Machine-learning estimates, not calculations

When the Pt_Si-N_i complex in diamond cubic Si (space group Fd-3m) is calculated with ML-estimated HSE06, the binding energy evaluated at the valence band's top is 0.87 eV.